Estimated by a model fitted to DFT

When a nearest-neighbor Sc_Ge–Al_Si pair in zinc-blende Si0.5Ge0.5 (an ordered alloy) is calculated with ML-predicted HSE06 (remark: shallow levels aren't counted), the (-/2-) double acceptor level above the valence band is 0.5 eV.